La12In21SbPd7Pt2 (Amm2) by ML-r2SCAN meta-GGA → lowest plasmon 12.1 eV
YPd₄Sn (#65) by ML-r2SCAN meta-GGA → lowest plasmon 11.2 eV
Mg₆ZnAu₅ (#65) by ML-r2SCAN meta-GGA → lowest plasmon 9.4 eV
Y₅AlZn₅Pd₄ (#146) by ML-r2SCAN meta-GGA → lowest plasmon 12.8 eV
Mg₃Ti₂ (#65) by ML-r2SCAN meta-GGA → lowest plasmon 12.6 eV
BaAu₂PtGa (#119) by ML-r2SCAN meta-GGA → lowest plasmon 10.4 eV
Sc₁₂Ir₅In (#71) by ML-r2SCAN meta-GGA → lowest plasmon 13.1 eV
Ag2Ni3Pd3 (Pmmm) by ML-r2SCAN meta-GGA → lowest plasmon 8.9 eV